Estimates from a network trained on simulations for possibly hypothetical materials (not first-principles results):

Calculations on Ca5Ga2Sb6 (Pbam, No. 55) with ML-r2SCAN+rVV10 yield an average LTC at 300 K excluding isotope scattering, from r2SCAN Boltzmann transport calculations of 1.73 W m⁻¹ K⁻¹.
Calculations on Zn2Fe(PO4)2 (P-1) (at 300 K) with ML-r2SCAN+U yield a κL (isotopically pure) of 3.07 W m⁻¹ K⁻¹.
With ML-DFT (r2SCAN), we obtain for Lu2O2S (P-3m1, No. 164) (temperature: 300) an average LTC at 300 K excluding isotope scattering, from r2SCAN Boltzmann transport calculations of 16.4 W m⁻¹ K⁻¹.
Calculations on TlErTe2 (R-3m, No. 166) (temperature: 300) with ML-r2SCAN+rVV10 yield an average LTC at 300 K excluding isotope scattering, from r2SCAN Boltzmann transport calculations of 1.24 W m⁻¹ K⁻¹.